| compound | space group | case | method | ionization potential [eV] |
|---|---|---|---|---|
| LiY3SiS7(11-20) slab | P63, no. 173 | - | ML-r2SCAN | 4.69 |
| calcium sulphide (CaS) | P63/mmc, no. 194 | (11-24)-oriented surface | ML-r²SCAN+rVV10 | 4.79 |
| Tl2CdSiTe4(110) slab | I-42m, no. 121 | - | ML-r2SCAN | 4.56 |
| Ca2HgAs2(010) slab | Cmc21, no. 36 | - | ML-r²SCAN+rVV10 | 3.79 |
| GeCr2O8(011) slab | P2/c, no. 13 | - | ML-r2SCAN | 8.80 |
| LaAgSe2(101) slab | Pnma, no. 62 | - | ML-r2SCAN | 5.30 |
| MgZn2Se3(110) slab | Cmc21, no. 36 | - | ML-r2SCAN | 6.31 |
| Se2Si(021) slab | P2/c, no. 13 | - | ML-r2SCAN | 6.01 |